Formula, Symmetry, Case, Method, Remark, Result
W₂MoS₆, "Cmcm, orthorhombic", "P dopant on a S site, defect formation energy minimized over growth conditions", ML-r²SCAN+rVV10 with HSE06 band edges, further charges may be stable, defect formation energy at mid-gap 0.6 eV
Ag₃NbS₄, "P4̄3m, cubic", "Ti dopant on a Nb site, defect formation energy minimized over growth conditions", ML-r²SCAN+rVV10 with HSE06 band edges, further charges may be stable, defect formation energy at mid-gap 0.1 eV
Zn₃TeS₂, "Cc, monoclinic", vanadium dopant on a Zn site, "an ML model of the study of a defect (r²SCAN, against HSE06's band edges, with one trapped carrier's self-interaction removed)", further charges may be stable, defect formation enthalpy at mid-gap EF under the growth conditions most favourable to the defect 1.1 eV
celsian-type BaAl₂Ge₂O₈, -, "La dopant on an Al site, defect formation energy minimized over growth conditions", ML-r²SCAN with HSE06 band edges, further charges may be stable, defect formation energy at mid-gap 2.0 eV